Neural-network predictions for real and hypothetical materials (not simulated directly)

Calculations on Cu4HgIn in P-3m1 with ML-r2SCAN yield a spectral reflectance R(λ) at 633 nm of 68.6 %. With ML-r2SCAN, we obtain for Ba2CuIn4Si3 in C2 a spectral reflectance R(λ) at 633 nm of 55.0 %. Calculations on Mg2VCo in P4mm with ML-r2SCAN yield a spectral reflectance R(λ) at 633 nm of 56.5 %. Calculations on TeSc2Au4Zn in R-3m with ML-r2SCAN yield a spectral reflectance R(λ) at 633 nm of 58.6 %. With ML-r2SCAN, we obtain for Fe3Zr2Ti2 in C2/m a spectral reflectance R(λ) at 633 nm of 55.4 %. Calculations on ordered Ni3In0.2Al0.8 in P4/mmm with ML-r2SCAN yield a spectral reflectance R(λ) at 633 nm of 67.4 %. With ML-r2SCAN, we obtain for Ba2Tm5Zn5 in C2/m a spectral reflectance R(λ) at 633 nm of 54.0 %. With ML-r2SCAN, we obtain for La6Au5Zn in Cmmm a spectral reflectance R(λ) at 633 nm of 60.3 %.